Surrogate-model predictions

According to ML-estimated HSE06, a vacancy on the Si sublattice adjacent to a single La atom replacing Si in β-Si3N4 has a complex binding energy for total charge -2 of 2.01 eV.
According to ML-estimated HSE06, the first-neighbour pair formed by S occupying one F site and a single F interstitial in fluorite CaF2 has a neutral binding energy of 3.94 eV.
According to surrogate HSE06, Se on the O sublattice in the first coordination shell of one N atom in place of a host O atom in beta-Ga2O3 (C2/m) has an association energy for N_O(+2) + Se_O(+2) → N_O–Se_O(+4) of 0.12 eV.
According to surrogate HSE06, substitutional C on the As site paired with one Li atom in place of a host B atom at nearest-neighbour distance in zinc-blende BAs has a fixed-charge binding energy (q = -2) of 0.38 eV.
At the estimated HSE06 level, substitutional S on the O sublattice next to a F atom at an interstitial site in wurtzite ZnO shows a charge-neutral pair binding energy of 0.41 eV.
According to surrogate HSE06, a complex of a single Na atom replacing Y and Ca on the Y sublattice at nearest-neighbour separation in cubic Y2O3 (Ia-3) has a stabilization energy of the pair in Ca_Y(-1) + Na_Y(-2) → Ca_Y–Na_Y(-3) of -0.49 eV.
According to surrogate HSE06, the In_Zr-Mg_Zr pair in monoclinic ZrO2 has a binding energy evaluated at the host's own trapped hole's level of 0.6 eV.
According to surrogate HSE06, the 1NN complex of C at a site normally held by O with a single Li atom replacing La in rhombohedral LaAlO3 has a binding energy evaluated at the valence band's top of 2.12 eV.
According to estimated HSE06, As substituting for O immediately neighbouring F on the O sublattice in monoclinic HfO2 has a fixed-charge binding energy for As_O(+7) + F_O(+1) → As_O–F_O(+8) of -1.29 eV.
According to surrogate HSE06, Nb on Si's site next to interstitial C in sinoite (Si2N2O) has a pair binding energy at total charge +2 of -0.43 eV.
According to estimated HSE06, Cu at an interstitial site and one Mn atom in an interstitial position side by side in diamond cubic Si (Fd-3m) has a binding energy with the Fermi level at the conduction band's bottom of 0.87 eV.
At the ML-DFT-HSE06 level, a pair made of Hf incorporated on the Ge sublattice and an interstitial vanadium atom in alpha-quartz germanium dioxide shows an E_bind for (Hf(Ge)-vanadium(i))^{••} from Hf(Ge)^{×} + vanadium(i)^{••} (positive means attraction) of 0.27 eV.